Machine-learning estimates, not calculations

## Rb2PtS2(011) (Immm) covered by Ta2GaC(0001) (P6_3/mmc)
ML-estimated r²SCAN+rVV10 results
remark: this method failed a lab check: work of separation
separation work: 0.58 J/m²

## TbHg(111) (Pm-3m) covered by NdCd(111) (Pm-3m)
ML-estimated r²SCAN+rVV10 results
separation work: 2.89 J/m²

## BiCuS2(001) (Pnma) covered by BaNb7O9(001) (P4/mmm)
ML-estimated r²SCAN+rVV10 results
remark: this method failed a lab check: work of separation
separation work: 0.98 J/m²

## CsCl(110) (Pm-3m) covered by ThSe(100) (Fm-3m)
ML-estimated r²SCAN+rVV10 results
remark: this method failed a lab check: work of separation
separation work: 0.31 J/m²

## B(11-20) (R-3m) covered by PtSn(10-10) (P6_3/mmc)
ML-estimated r²SCAN+rVV10 results
remark: this method failed a lab check: work of separation
separation work: 2.12 J/m²

## VIr3(111) (Pm-3m) covered by Ru(10-11) (P6_3/mmc)
ML-estimated r²SCAN+rVV10 results
separation work: 5.85 J/m²

## HfB2(10-11) (P6/mmm) covered by ZrSi2(021) (Cmcm)
ML-estimated r²SCAN+rVV10 results
separation work: 2.94 J/m²

## BaHfN2(001) (P4/nmm) covered by GeO2(100) (P4_2/mnm)
ML-estimated r²SCAN+rVV10 results
separation work: 0.89 J/m²